# Learned estimates of DFT results for known or invented materials (not first-principles results)

ML-r²SCAN shifted to the HSE06 gap run on Sc4VGaSe3S6 (space group P21/m) finished: estimated absorption onset relative to the band gap = 0.14 eV
ML-r²SCAN+rVV10 shifted to the HSE06 gap run on K₆In₂NHS₅ (space group P1) finished: estimated absorption onset relative to the band gap = 0.10 eV
ML-r²SCAN+rVV10 shifted to the HSE06 gap run on C₁₀H₁₀BrClN₂OS (space group P1̄) finished: estimated absorption onset relative to the band gap = 0.07 eV
ML-r²SCAN+rVV10 shifted to the HSE06 gap run on Rb₃Rh₂Br₉ (space group P2₁/c) finished: estimated absorption onset relative to the band gap = 0.16 eV
ML-r²SCAN+U shifted to the HSE06 gap run on Cs₃Ni₂CoF₉ (space group R3̄m) finished: estimated absorption onset relative to the band gap = 0.93 eV
ML-r²SCAN shifted to the HSE06 gap run on AgSeO₃F (space group P2₁) finished: estimated absorption onset relative to the band gap = 0.58 eV
ML-r²SCAN shifted to the HSE06 gap run on Nb₂CrS₄ (space group Pca2₁) finished: estimated absorption onset relative to the band gap = 0.16 eV
ML-r²SCAN shifted to the HSE06 gap run on Sn4OF6 (space group P212121) finished: estimated absorption onset relative to the band gap = 0.09 eV
ML-r²SCAN+rVV10 shifted to the HSE06 gap run on KS5 (space group Cm) finished: estimated absorption onset relative to the band gap = 0.14 eV
ML-r²SCAN shifted to the HSE06 gap run on Ca3In2(SO3)6 (space group R-3c) finished: estimated absorption onset relative to the band gap = 0.14 eV
ML-r²SCAN+rVV10 shifted to the HSE06 gap run on Na4Ge(P2S6)2 (space group C2/c) finished: estimated absorption onset relative to the band gap = 0.14 eV
ML-r²SCAN+U shifted to the HSE06 gap run on Ti₂Si₂O₇ (space group C2/m) finished: estimated absorption onset relative to the band gap = 0.14 eV
ML-r²SCAN+rVV10 shifted to the HSE06 gap run on C₁₄H₁₄N₂ (space group R3̄) finished: estimated absorption onset relative to the band gap = 0.05 eV
ML-r²SCAN+rVV10 shifted to the HSE06 gap run on NH₄In₄IBr₄ (space group Cm) finished: estimated absorption onset relative to the band gap = 0.22 eV
ML-r²SCAN+rVV10 shifted to the HSE06 gap run on C₁₇H₁₆TeNO₂ (space group P2₁) finished: estimated absorption onset relative to the band gap = 0.04 eV
ML-r²SCAN+U shifted to the HSE06 gap run on CsMoF₆ (space group Immm) finished: estimated absorption onset relative to the band gap = 2.71 eV